Estimates for ideal, clean interfaces

P63/mmc Cd(10-11) on P63/mmc Nb2AlC(10-10); ML-r²SCAN+rVV10; W_sep 2 J/m2
P4/mmm TiAl(101)/P6̄m2 MoP(101̄1) interface; ML-r²SCAN+rVV10; W_sep 3.9 J/m2
Au(111) on Al-ended LiAlO2(101) (γ-LiAlO2 structure); ML-r²SCAN+rVV10 (remark: this method failed a lab check: a work of adhesion's change between two substrates); W_sep 0.8 J/m2
P21/c MoO2(010) on R-3m LiCoO2(0001); ML-r²SCAN+rVV10 (remark: this method failed a lab check: work of separation); W_sep 1.1 J/m2